Calculated results with some random noise added

1. ZrSiO4, W atom at an interstitial site in charge state +2, zircon-type, unpaired electrons: 2: approximate r2SCAN (remark: If the spin changes on the way, to 0 unpaired electrons, the barrier in r2SCAN could be as low as 0.99 eV; If the spin changes on the way, to 0 unpaired electrons, the barrier in HSE06 could be as low as 1.05 eV) migration barrier (along [0 0 1]) 1.23 eV
2. InGaZnO4 (P2/m), substitutional Sn on the Ga site paired with the O vacancy at nearest-neighbour distance, an ordered alloy: approximate HSE06 binding energy for E_F pinned at the conduction band's bottom 1.39 eV